Surrogate-model predictions

ML-predicted r2SCAN predicts that La migration by the vacancy mechanism in BAs (space group F-43m) (zinc-blende, on B's site, paired with a vacancy of B, charge -1) has a migration barrier of 3.81 eV. estimated HSE06 gives Cu<sub>i</sub> diffusion in corundum Al<sub>2</sub>O<sub>3</sub> (neutral) a migration barrier of 1.3 eV. ML-estimated r2SCAN gives Ni migration by the vacancy mechanism in GaAs (space group F-43m) (zinc-blende, on Ga's site, paired with a vacancy of Ga, charge -2) a migration barrier of 2.1 eV. ML-predicted r2SCAN gives Au migration by the interstitial mechanism in LiTaO3 (space group R3c) (rhombohedral, charge +2) a migration barrier of 1.46 eV. ML-estimated r2SCAN gives vacancy-assisted diffusion of substitutional Nb on Ge sites in Ge (-1 charge state) a migration barrier of 1.72 eV. ML-predicted HSE06 predicts that Ta migration by the interstitial mechanism in HfZrO4 (space group Pc) (ordered ferroelectric, charge 0) has a migration barrier of 2.03 eV. ML-predicted HSE06 gives vacancy-assisted diffusion of substitutional Sr on Ga sites in β-Ga<sub>2</sub>O<sub>3</sub> (-4 charge state) a migration barrier of 2.32 eV. surrogate r2SCAN predicts that In<sub>i</sub> diffusion in ZnO (+1 charge state) has a migration barrier of 0.67 eV. ML-estimated HSE06 predicts that Ta<sub>i</sub> diffusion in 3C-SiC (+3 charge state) has a migration barrier of 2.1 eV. surrogate HSE06 gives W<sub>i</sub> diffusion in orthorhombic YF<sub>3</sub> (+6 charge state) a migration barrier of 2.64 eV. ML-predicted r2SCAN predicts that vacancy-assisted diffusion of substitutional Y on Hf sites in monoclinic HfO<sub>2</sub> (-5 charge state) has a migration barrier of 2.75 eV. estimated HSE06 predicts that Ta migration by the vacancy mechanism in ZnTe (space group F-43m) (zinc-blende, on Zn's site, paired with a vacancy of Zn, charge +1) has a migration barrier of 1.64 eV. ML-predicted r2SCAN predicts that vacancy-assisted diffusion of substitutional Mn on In sites in InP (-3 charge state) has a migration barrier of 1.78 eV. ML-HSE06 gives Ta<sub>i</sub> diffusion in bulk 2H-WSe<sub>2</sub> (neutral) a migration barrier of 1.57 eV. estimated r2SCAN gives Al<sub>i</sub> diffusion in tetragonal ZrO<sub>2</sub> (+1 charge state) a migration barrier of 1.64 eV. ML-estimated r2SCAN gives Sn migration by the vacancy mechanism in TiN (space group Fm-3m) (rock-salt, on N's site, paired with a vacancy of N) a migration barrier of 3.93 eV. ML-estimated r2SCAN gives vacancy-assisted diffusion of substitutional N on As sites in AlAs (+1 charge state) a migration barrier of 2.68 eV. ML-estimated r2SCAN predicts that Pt<sub>i</sub> diffusion in orthorhombic Si<sub>2</sub>N<sub>2</sub>O (+1 charge state) has a migration barrier of 0.7 eV. surrogate HSE06 gives La<sub>i</sub> diffusion in rutile GeO<sub>2</sub> (+3 charge state) a migration barrier of 2.05 eV. estimated r2SCAN gives C<sub>i</sub> diffusion in zircon-type ZrSiO<sub>4</sub> (neutral) a migration barrier of 1.66 eV. ML-estimated HSE06 predicts that vacancy-assisted diffusion of substitutional H on C sites in diamond-cubic C (-1 charge state) has a migration barrier of 4.58 eV. estimated r2SCAN predicts that Co migration by the interstitial mechanism in ZnS (space group F-43m) (zinc-blende, charge +1) has a migration barrier of 0.63 eV. estimated r2SCAN predicts that vacancy-assisted diffusion of substitutional Cl on C sites in rock-salt TiC has a migration barrier of 3.92 eV. ML-predicted HSE06 predicts that Au<sub>i</sub> diffusion in α-quartz SiO<sub>2</sub> (+3 charge state) has a migration barrier of 0.7 eV. ML-r2SCAN predicts that vacancy-assisted diffusion of substitutional As on Co sites in fluorite-type CoSi<sub>2</sub> has a migration barrier of 2.86 eV. surrogate r2SCAN gives Mo<sub>i</sub> diffusion in rhombohedral LaAlO<sub>3</sub> (+2 charge state) a migration barrier of 1.58 eV. ML-r2SCAN predicts that Pd migration by the interstitial mechanism in BeO (space group P63mc) (wurtzite, charge 0) has a migration barrier of 0.67 eV. ML-HSE06 gives Al<sub>i</sub> diffusion in bixbyite In<sub>2</sub>O<sub>3</sub> (+1 charge state) a migration barrier of 1.29 eV. ML-HSE06 predicts that Mo migration by the interstitial mechanism in SrTiO3 (space group I4/mcm) (tetragonal, charge +2) has a migration barrier of 2.08 eV. surrogate HSE06 gives P<sub>i</sub> diffusion in ordered zinc-blende SiGe (neutral) a migration barrier of 0.81 eV. estimated r2SCAN predicts that Zr<sub>i</sub> diffusion in cuprite Cu<sub>2</sub>O (+1 charge state) has a migration barrier of 0.65 eV. ML-estimated HSE06 predicts that Fe<sub>i</sub> diffusion in ordered crystalline InGaZnO<sub>4</sub> (neutral) has a migration barrier of 0.44 eV.